Values estimated by a neural network for materials that may not exist

cesium nickel telluride Cs2NiTe16 in No. 117, temperature: 300 by ML-r2SCAN+rVV10 -> average LTC at 300 K excluding isotope scattering, from r2SCAN Boltzmann transport calculations 0.279 W/mK
LiBiTeSe in No. 166 by ML-r2SCAN+rVV10 -> average LTC at 300 K excluding isotope scattering, from r2SCAN Boltzmann transport calculations 1.10 W/mK